Calculated results with some random noise added

With approximate HSE06, we obtain for S at a site normally held by N with Be at a site normally held by Ga as its nearest neighbour in wurtzite GaN a binding energy (Fermi level at the conduction band's bottom) of 1.17 eV.

With approximate HSE06, we obtain for B_Sc with a neighbouring V_Sc, q = -3 in bixbyite Sc2O3 a long-range migration barrier (in all three dimensions) of 3.2 eV.

Calculations on Cu(i) carrying total charge +2 in monoclinic ZrO2 (unpaired electrons: 1) with approximate HSE06 yield an activation energy for migration (in all three dimensions) of 2.72 eV.

Calculations on C on Si's site next to a vacancy of O in α-quartz SiO2 with approximate HSE06 (remark: C_Si–v_O(+2) may not be converged; C_Si–v_O(0) may not be converged; C_Si–v_O(0) has rearranged away from the named sites) yield a transition level above valence band (+2/0) of 3.58 eV.

Calculations on F migration by the interstitial mechanism in InGaZnO4 in P2/m (ordered crystalline, charge -1) with approximate r2SCAN yield a migration barrier (along [0 1 0]) of 0.91 eV.

Calculations on Mg on Al's site next to N on O's site in sapphire (Al2O3) with approximate HSE06 (remark: Mg_Al–N_O(-2) is lower with its parts further apart) yield an energy lowering upon pairing, Mg_Al(-1) + N_O(-1) → Mg_Al–N_O(-2) of -1.21 eV.

Calculations on one F atom in place of a host O atom directly beside a single La vacancy in hexagonal La2O3 in P-3m1 with approximate HSE06 (remark: F_O–v_La can rearrange into a lower defect) yield a binding energy associated with F_O(+1) + v_La(-3) → F_O–v_La(-2) of 0.86 eV.

With approximate HSE06, we obtain for a Zr atom occupying an In site paired with a missing O atom in cubic In2O3 a binding energy associated with Zr_In(+1) + v_O(+1) → Zr_In–v_O(+2) of -0.7 eV.

With approximate r2SCAN, we obtain for Ga-site B with an adjacent Ga vacancy [-3] in GaAs (zinc-blende) a long-range migration barrier (in all three dimensions) of 3.31 eV.

With approximate r2SCAN, we obtain for Ge on Si moving with a neighbouring V_Si in TiSi2 (C54) a kinetic barrier to long-range diffusion (along [3 -1 0]) of 1.18 eV.

With approximate r2SCAN, we obtain for Hf-site Zr with an adjacent Hf vacancy [-4] in HfO2 in P21/c (monoclinic) a migration barrier (along [0 0 1]) of 2.78 eV.

Calculations on the Ge_Y-Si_Y pair in C-type Y2O3 with approximate HSE06 yield a thermodynamic +3/+2 level above the valence band of 0.57 eV.

Calculations on the +3 state of interstitial La in bulk hexagonal BN with approximate HSE06 yield an activation energy for migration (within the (0 0 1) plane) of 0.04 eV.

With approximate HSE06, we obtain for a magnesium atom occupying a tin site in rutile SnO2 a (-1/-2) level measured from the valence band maximum of 1.32 eV.

Calculations on the Al_Si-V_Si pair in 3C-SiC with approximate HSE06 (remark: Al_Si–v_Si(-1) can rearrange into a lower defect; Al_Si–v_Si can rearrange into a lower defect; v_Si can rearrange into a lower defect) yield a fixed-charge binding energy (q = -1) of -0.41 eV.

With approximate r2SCAN, we obtain for Mg on the Ti site paired with a Ti vacancy [-6] in TiO2 in I41/amd (anatase) (remark: The guest and the vacancy have formal charges of one sign, so they may repel, and be kept together only by the definition) a migration enthalpy (along [0 1 0]) of 2.2 eV.

Calculations on Si on interstitial sites with charge 0 in GeO2 (α-quartz) with approximate r2SCAN (remark: r2SCAN's barrier changed by +0.45 eV from the smaller supercell to the larger, so it may not be converged in the cell's size; In r2SCAN a form with the displaced host atom further from the guest, or the host further rearranged, lies up to 0.1 eV below the lowest compact form; At the highest saddle the closed shell isn't the lowest electronic state) yield a migration barrier (in all three dimensions) of 3.14 eV.

Calculations on Nb substituting for Ti in the first coordination shell of H at an interstitial site in tetragonal SrTiO3 in I4/mcm with approximate HSE06 (remark: sensitive to the host's soft mode; the perfect host can distort, which the reference lacks) yield a binding energy (positive if they attract) (between neutral defects) of 0.02 eV.

Calculations on W in interstitial configuration in charge state +2 in YOF (rhombohedral) with approximate HSE06 (remark: In r2SCAN the search met a form with two or more host atoms on other elements' sites, 3.1 eV under the path's top) yield an energy barrier for diffusion (excluding formation) (within the (0 0 1) plane) of 4.07 eV.

Calculations on substitutional F on the O sublattice next to a vacancy on the Hf site in HfZrO4 in Pc (an ordered alloy) with approximate HSE06 (remark: F_O–v_Hf can rearrange into a lower defect; v_Hf can rearrange into a lower defect) yield an association energy for F_O(+1) + v_Hf(-4) → F_O–v_Hf(-3) of 1.89 eV.

Calculations on an empty Mo lattice site and a single W atom replacing Mo side by side in bulk 2H-MoS2 with approximate HSE06 yield a -1/-2 level, VBM-referenced of 0.87 eV.

With approximate HSE06, we obtain for Ta on W's site next to a vacancy of W in 2H-WSe2 a charge-neutral pair binding energy of 1.03 eV.

With approximate HSE06, we obtain for S on As's site next to Te on As's site in In0.5Ga0.5As, with In and Ga in alternate (001) planes (the real alloy is mostly random) a neutral complex dissociation energy of 0.18 eV.

Calculations on Mg at a site normally held by Cu adjacent to one Zn atom in place of a host Cu atom in cuprite Cu2O with approximate HSE06 (remark: the host may rearrange around Mg_Cu–Zn_Cu(+1); the host may rearrange around Mg_Cu–Zn_Cu(0)) yield a +1/0 charge-state transition energy above the VBM of 0.92 eV.

Calculations on Mg on In's site next to Se on P's site in zinc-blende InP with approximate HSE06 yield a neutral binding energy of 1.59 eV.

With approximate r2SCAN, we obtain for P(i), q = -1 in β-Si3N4 an activation energy for migration (along [0 0 1]) of 0.98 eV.

With approximate HSE06, we obtain for Ti substituting for Ga as a nearest neighbour of C on the O sublattice in β-Ga2O3 a fixed-charge binding energy (q = +1) of -0.16 eV.

Calculations on Li on Al's site next to O on N's site in wurtzite AlN with approximate HSE06 yield a reaction energy gain for Li_Al(-2) + O_N(+1) → Li_Al–O_N(-1) of 1.65 eV.

With approximate HSE06, we obtain for the first-neighbour pair formed by the C-on-As substitution and the Be-on-B substitution in zinc-blende BAs (remark: Be_B–C_As(0) may not be converged) a 0/-1 charge-state transition energy above the VBM of 0 eV.

Calculations on Ga occupying one Sb site as a nearest neighbour of the Zn_Ga substitutional defect in zinc-blende GaSb with approximate HSE06 (remark: Ga_Sb(-1) may not be converged) yield a stabilization energy of the pair in Ga_Sb(-1) + Zn_Ga(-1) → Ga_Sb–Zn_Ga(-2) of -0.2 eV.

With approximate HSE06, we obtain for aluminum at a silicon site paired with an extra, interstitial iron atom in diamond cubic Si an energy gain upon Al_Si(-1) + Fe_i(+1) + h⁺ → Al_Si–Fe_i(+1) of 0.89 eV.

Calculations on the 1NN complex of the Y-on-Sn substitution with one F atom in place of a host O atom in litharge-type SnO with approximate HSE06 (remark: F_O–Y_Sn(+2) has rearranged away from the named sites; F_O–Y_Sn(0) has rearranged away from the named sites) yield a (+2/0) level measured from the valence band maximum of 0.49 eV.